Machine-learning estimates, not calculations

hexagonal GaN, C on N's site next to Nb on Ga's site by ML-estimated HSE06 (remark: shallow levels aren't counted) → +1/0 level, VBM-referenced 2.8 eV
Si, germanium at a substitutional site adjacent to vanadium in an interstitial position by estimated HSE06 → binding energy (positive if they attract) (Ge_Si(0) + vanadium_i(0) → Ge_Si–vanadium_i(0)) 0.03 eV
Hf0.5Zr0.5O2 in hafnia's polar orthorhombic form, with Hf and Zr in alternate (001) planes, Cu at a Zr site paired with Se substituting for O by estimated HSE06 → energy lowering upon pairing, Cu_Zr(-2) + Se_O(0) → Cu_Zr–Se_O(-2) 1.29 eV
SiC, interstitial In with charge +3, 4H by surrogate r2SCAN → migration barrier 2.35 eV
rutile TiO2 (P42/mnm), complex of an empty O lattice site and Cu at an interstitial site at nearest-neighbour separation by ML-predicted HSE06 (remark: shallow levels aren't counted) → transition level for +4/+3 relative to the VBM 1.45 eV
rutile SnO2, nearest-neighbor pair of substitutional Ga on the Sn sublattice and C replacing an O atom by estimated HSE06 → neutral binding energy 3.69 eV
BN (F-43m), S_N-Ti_B pair by surrogate HSE06 → binding energy with pair and constituents neutral 2 eV
hafnon (HfSiO4), Br on O's site next to a vacancy of Hf by ML-estimated HSE06 (remark: shallow levels aren't counted) → transition level above valence band (-1/-3) 2.41 eV
beta-Ga2O3 (C2/m), Sr on Ga's site next to interstitial O by estimated HSE06 → neutral complex dissociation energy 1.59 eV
corundum (Al2O3), nearest-neighbor pair of substitutional lanthanum on the aluminum sublattice and an arsenic atom occupying an aluminum site by surrogate HSE06 → binding energy with the Fermi level at mid-gap 0.32 eV
monoclinic ZrO2, lanthanum atom occupying a zirconium site next to an extra, interstitial chromium atom by ML-estimated HSE06 → binding energy (positive if they attract) (La_Zr(0) + Cr_i(+3) → La_Zr–Cr_i(+3)) 0.49 eV
α-quartz SiO2, Si vacancy adjacent to the B_Si substitutional defect by estimated HSE06 → binding energy with pair and constituents neutral 1.58 eV
GeO2 (P42/mnm), C on Ge moving with a neighbouring V_Ge carrying total charge -4, rutile by ML-predicted HSE06 → migration enthalpy 2.86 eV
crystalline InGaZnO4, with Ga and Zn ordered in rows, Ge_Ga substitution paired with W in place of one In atom by surrogate HSE06 → fixed-charge binding energy (q = +4) -0.83 eV
HfO2 (Pca21), potassium atom at an interstitial site next to a potassium atom at an interstitial site by ML-predicted HSE06 → binding energy associated with K_i(-1) + K_i(+1) → K_i–K_i(0) 0.57 eV
bixbyite In2O3, single Cl atom replacing O next to W on the In sublattice by surrogate HSE06 → binding energy at E_F = the conduction band's bottom -0.73 eV
w-AlN, Mo_Al substitutional defect directly beside Ga at a site normally held by Al by estimated HSE06 → neutral binding energy -0.02 eV
Ge (Fd-3m), interstitial Br diffusion, diamond-cubic, charge +3 by surrogate r2SCAN → activation energy for migration 1.77 eV
zinc-blende SiGe, single Mn interstitial adjacent to substitutional P on the Si site, an ordered alloy by ML-estimated HSE06 (remark: shallow levels aren't counted) → transition level above valence band (+2/+1) 0.44 eV
GaSb, Zr substituting Ga and migrating via a Ga vacancy [-2], zinc-blende by ML-predicted r2SCAN → energy barrier for diffusion (excluding formation) 1.96 eV